Machine-learning estimates, not calculations

## rutile SnO₂, Hᵢ diffusion, charge state -1
surrogate r2SCAN results
migration barrier: 0.76 eV

## θ-Al₂O₃, Biᵢ diffusion, charge state +3
ML-predicted HSE06 results
migration barrier: 1.59 eV

## ordered ferroelectric Hf₀.₅Zr₀.₅O₂, Feᵢ diffusion, charge state +2
surrogate r2SCAN results
migration barrier: 2.08 eV

## bixbyite In₂O₃, Niᵢ diffusion, charge state +3
surrogate r2SCAN results
migration barrier: 1.1 eV

## diamond-cubic C, diffusion of the Lu_C-V_C complex, charge state +1
ML-r2SCAN results
migration barrier: 10.14 eV